Neural-network predictions.

ML-r²SCAN gives a Rh3Hf gate electrode on amorphous alumina (remark: a learned potential made the glass) an unrelaxed W_ad of 1.96 J/m2.
ML-r2SCAN+U gives a (100)-oriented surface of Lu2MnNiO6 (space group P2_1/c) (from the bulk band edges) an ionisation energy of 5.65 eV.
ML-r²SCAN predicts that La3LuO6 (space group Pc) has a formation energy per atom of -3.71 eV atom⁻¹.
ML-r2SCAN on a learned potential's paths predicts that Pt migration by the vacancy mechanism in MgTa3Nb4Al2Pt2 (space group Pmm2) (path: the easiest) has a migration barrier E_m of 2.70 eV.
ML-r²SCAN predicts that a (10-10)-oriented surface of CsGeSb (space group P6_3mc) has a surface energy γ of 0.30 J/m2.
ML-r²SCAN gives a (10-10)-oriented surface of ordered Mg3Zn0.5Hg10.5B3Rh6 (space group P-6) a surface energy γ of 0.67 J/m2.
ML-r²SCAN gives a (12-30)-oriented surface of Al2InN14Re7 (space group P6/m) a work function of 5.15 eV.
ML-r²SCAN gives F5K2P (space group P2_1/c) an electron effective mass of 3.1 m_0.